Machine-learning estimates, not calculations

Compound; Method; Remark; Work of separation W_sep [J/m2]
Pm-3m SrTl(111) on Pm-3m Ti3AlC(111); ML-estimated r2SCAN+rVV10; -; 2.36
P6222 NbSi2 (10-10)/P-3m1 ZrSe2 (0001); ML-estimated r2SCAN+rVV10; this method failed a lab check: work of separation; 1.25
P63/mmc Sr (10-11)/Pnma Ca2SiO4 (100); ML-estimated r2SCAN+rVV10; this method failed a lab check: work of separation; 0.89
I4/m CsAgO(110) on P-3m1 SnS2(0001); ML-estimated r2SCAN+rVV10; -; 0.37
I4/mmm SrGa4 (112)/Amm2 BaTiO3 (100); ML-estimated r2SCAN+rVV10; this method failed a lab check: work of separation; 1.07
Pm-3m TlCl (100)/P-43m Cu3TaSe4 (110); ML-estimated r2SCAN+rVV10; -; 0.52
Pm-3m YbHg (100)/Fm-3m Cu (110); ML-estimated r2SCAN+rVV10; -; 2.83
Cu(001) on TaSi2(10−11) (C40 structure); ML-estimated r2SCAN+rVV10; this method has passed no lab check, and failed one on pairs that react; 3.18
I4/mmm NbPd3 (001)/Pm-3n V3Sn (100); ML-estimated r2SCAN+rVV10; -; 4.13
P21/c MoO2(010) on Pm-3m VTc(111); ML-estimated r2SCAN+rVV10; -; 3.13
P63/mmc AuSn (0001)/Cmcm KCuO2 (010); ML-estimated r2SCAN+rVV10; this method failed a lab check: work of separation; 0.35
film of Cd (0001) on polar orthorhombic hafnia-type HfO2 (100); ML-estimated r2SCAN+rVV10; this method failed a lab check: a work of adhesion's change between two substrates; 0.55